Estimated by a model fitted to DFT

| Formula | Theory | Remark | Result |
|---|---|---|---|
| Pm-3m TbMg(100) on P63/mmc Hf(10-10) | ML-r2SCAN+rVV10 | - | work of separation per unit area 2.7 J/m2 |
| LaCuO3(10-14) on CoAl2O4(110) | ML-r2SCAN+rVV10 | this method failed a lab check: work of separation | work of separation per unit area 2.8 J/m2 |
| TaGe2(0001) on LiZn(111) | ML-r2SCAN+rVV10 | - | work of separation per unit area 1.7 J/m2 |
| PtGe2(110) on Co2FeAl(100) | ML-r2SCAN+rVV10 | - | work of separation per unit area 3.6 J/m2 |
| WC(11-20) on MoN(10-11) | ML-r2SCAN+rVV10 | - | work of separation per unit area 4.6 J/m2 |
| CaAg(001) on BaF2(111) | ML-r2SCAN+rVV10 | this method failed a lab check: work of separation | work of separation per unit area 0.7 J/m2 |
| BiI3(01-12) on RuGa2(010) | ML-r2SCAN+rVV10 | - | work of separation per unit area 1 J/m2 |
| Mg(0001) on TiS2(0001) | ML-r2SCAN+rVV10 | this method failed a lab check: work of separation | work of separation per unit area 1.2 J/m2 |
| Ag(100) on ThRh3(111) | ML-r2SCAN+rVV10 | - | work of separation per unit area 2.6 J/m2 |
| NdAlO3(11-20) on ferroelectric orthorhombic HfO2(110) | ML-r2SCAN+rVV10 | - | work of separation per unit area 2.5 J/m2 |
| monoclinic MoO2(010) on Fe(110) | ML-r2SCAN+rVV10 | - | work of separation per unit area 2.7 J/m2 |
| Cr3C(011) on LiBr(110) | ML-r2SCAN+rVV10 | this method failed a lab check: work of separation | work of separation per unit area 1.1 J/m2 |
| film of Ni(111) on La2SiO5(−101) | ML-r2SCAN+rVV10 | this method failed a lab check: a work of adhesion's change between two substrates | interface separation energy 1.2 J/m2 |
| Fm-3m SrTe(100) on Pm-3m Ca3PN(100) | ML-r2SCAN+rVV10 | - | work of separation per unit area 0.9 J/m2 |
| Mo2N(101) on MoN(11-20) | ML-r2SCAN+rVV10 | - | work of separation per unit area 4.7 J/m2 |
| rhombohedral Al2O3(01-12) on SrCaSi(100) | ML-r2SCAN+rVV10 | - | work of separation per unit area 1.1 J/m2 |